# ML estimates for materials that may not exist

According to ML-r²SCAN+rVV10, monoclinic C17H17AsO2Cr (P21) has an effective hole mass of 22.3 m_0. At the ML-r²SCAN+rVV10 level, rhombohedral GaSnI3 (gallium tin iodide) (R-3) shows an effective hole mass of 0.87 m_0. According to ML-r²SCAN+U, monoclinic AgNiCoF6 (silver nickel cobalt fluoride) (C2/c) has an effective hole mass of 4.5 m_0. According to ML-r²SCAN+U, triclinic Sr6MnCo4P3O21 (P1) has an effective hole mass of 10.0 m_0.